Machine-learning estimates for real and hypothetical materials (not first-principles results):

compound, symmetry, case, functional, remark, result
cubic Fe21Co6Ni3B16W2, Im-3, -, ML-r2SCAN, -, Drude plasma energy ħΩ_p 2.2 eV
"crystalline Ta3Sn gate on amorphous ZrO2, interfacial oxygen 7 nm⁻²", -, -, ML-r2SCAN, a learned potential made the glass; this method failed a lab check, effective work function 3.9 eV
rhombohedral Ca3In4O9 (calcium indium oxide), R32, (01-12) surface plane, ML-r2SCAN, -, surface energy 1.0 J/m2
cubic Cs2CdGe4 (cesium cadmium germanide), F-43m, "(100) surface plane, from the bulk band edges", ML-r2SCAN, -, ionization energy 3.0 eV
orthorhombic Y2Ag3HgPdAu2, Cmcm, (111) surface plane, "ML-BEEF-vdW, on RPBE's structures", -, "ΔE_ads of O* (DFT, BEEF-vdW) -0.8 eV"
rhombohedral CuLaO2 (copper lanthanum oxide), R-3m, point defect O(i), ML-HSE06, further charges may be stable, trap level E_t − E_v (-1/0) 1.7 eV
P-6m2 ZrTe(10-11) on Pnnm RuAs2(010), -, -, ML-r²SCAN+rVV10 with HSE06 band edges, this method failed a lab check, n-type SBH 0.0 eV
KBiNb4O4F16, Pnn2, -, ML-r2SCAN, -, shear modulus G 15 GPa
monoclinic Mn2Co6Si9Sn3Ge4, Cm, -, ML-r2SCAN, -, formation energy from the elements -0.1 eV per atom
orthorhombic CsOCN, Ima2, "(110) surface plane, from the bulk band edges", ML-r2SCAN, -, ionization energy 5.1 eV
orthorhombic Sr6Mg3Sn24Pd3Rh2, Cccm, -, ML-r2SCAN, -, estimated band-gap energy 0.0 eV
orthorhombic CuZn2AlSe4 (copper zinc aluminum selenide), Pmn21, (110) surface plane, ML-r²SCAN+rVV10, -, ionization energy 5.5 eV
amorphous Y42Al31Ta27 oxynitride with 30% N, -, -, ML-r2SCAN, a learned potential made the glass, estimated band gap (tail states included) 3.1 eV
non-crystalline Si28.2Y6.2O65.6, -, -, ML-r2SCAN, a learned potential made the glass, ΔE_form -3.1 eV per atom
amorphous Al68Sr26Si6 oxide, -, -, ML-r2SCAN, a learned potential made the glass, ΔE_form -3.2 eV per atom
rhombohedral Li2MgCdS4O15, R3c, -, ML-r2SCAN, -, bulk modulus 53 GPa
non-crystalline TeS (atomic ratio Te:S = 65:35), -, -, ML-r²SCAN+rVV10, a learned potential made the glass, Young's modulus E 18 GPa
"interface of GaAs with ZnMgS (12.5% Zn), coherently strained to (001)-oriented Hg0.1875Cd0.8125S", -, -, ML-HSE06+SOC, this method failed a lab check, CBO (second layer relative to the first layer) 0.7 eV
orthorhombic Hf2Nb3Ni3Bi3As4, Pnma, -, ML-r2SCAN, -, resistivity ρ at 300 K 78 uOhm cm
orthorhombic Ag6CuSn intermetallic, Pmm2, -, ML-r2SCAN, -, resistivity ρ at 300 K 7 uOhm cm
orthorhombic Bi11VN24 (bismuth vanadium nitride), Pmm2, -, ML-r²SCAN+U, -, shear modulus G 34 GPa
cubic NdIr3S4 (neodymium iridium sulfide), Pm-3n, -, ML-r2SCAN, -, shear modulus G 63 GPa
tetragonal ThNiSn2Ge (thorium nickel tin germanide), I4mm, -, ML-HSE06, -, estimated band-gap energy 0.0 eV
orthorhombic YIn2N3 (yttrium indium nitride), Pnnm, -, ML-r2SCAN, -, estimated band-gap energy 0.8 eV